Compound; Symmetry; Theory; Hole mass (in the ab plane) [m_e]
KSrSbO4; #141; ML-r2SCAN meta-GGA; 3
CaMn3Si21H24O22; #154; ML-r²SCAN+rVV10; 11
RbNaIrF6; #149; ML-r2SCAN meta-GGA; 24
Ba3CaMn2O6; #164; ML-r2SCAN meta-GGA; 6
Sr4Se3S; #166; ML-r²SCAN+rVV10; 0.7
MgHgBr4; #166; ML-r²SCAN+rVV10; 1.8
RbIBrF; #160; ML-r²SCAN+rVV10; 1.9
K3Ce3ZrS8; #166; ML-r²SCAN+rVV10; 33
Tl5Sb2As3P20; #189; ML-r²SCAN+rVV10; 0.9
BaLa2S4; #122; ML-r2SCAN meta-GGA; 1.1
Cs2CaCdAs2; #115; ML-r²SCAN+rVV10; 0.8
CaBi2O6; #162; ML-r2SCAN meta-GGA; 7